Estimates, from a fitted model

For each compound: ML-estimated bandgap [eV]; ML-estimated total thermal conductivity [W/(m K)]; ML-estimated modulus of elasticity [GPa]; ML-estimated volume per atom [Å³]
Zn0.03Mg0.97Er2Te4: 1.52, 1.41, 45.3, 33.0
Cd2YInTe5: 1.19, 0.73, 39.3, 32.5
tetragonal Cu0.05Ag0.95InTe2 [I-42d, no. 122]: 0.97, 1.51, 38.8, 32.7
LiYTe4O10: 3.96, 1.17, 64, 15.40
Pd0.97Pt0.03Se2: 0.55, 11.0, 56, 21.0
Y5GaS9: 2.75, 1.76, 86, 22.5
Pb0.95Sn0.06Se0.94Te0.05: 0.17, 1.17, 66, 28.9
Pr0.75Gd0.25N: 1.11, 2.99, 197, 16.73
BaAuSe: 1.54, 1.01, 61, 28.5
ErCr0.95Fe0.05O3: 2.94, 3.86, 256, 10.83
GeBi6O10: 3.10, 1.21, 86, 15.59
NaPO2: 5.66, 3.09, 49.0, 13.83
Nd2MoO5: 0.80, 3.09, 168, 14.08
Cu2Sn0.72Si0.28S3: 1.33, 1.79, 75, 19.46
RbSc2CuSe4: 1.29, 1.48, 72, 23.7
CaBiO2I: 3.21, 1.34, 53, 21.8
Na2Al2Bi2Cl8O3: 3.67, 0.71, 30.4, 23.4
Pt0.95P0.05S: 1.21, 10.2, 86, 18.23
Zn0.62Ni0.38Ga2O4: 4.04, 5.2, 208, 10.42
Cu7GeS5Br: 1.72, 0.93, 70, 17.54
ZnSe0.36Te0.64: 2.21, 5.8, 68, 25.9
Ag3Bi7Te6Se6: 0.14, 0.52, 42.3, 29.1
Hg0.24Ba0.76O: 3.01, 1.27, 77, 20.3
CaYCuSe3: 2.05, 1.44, 68, 23.2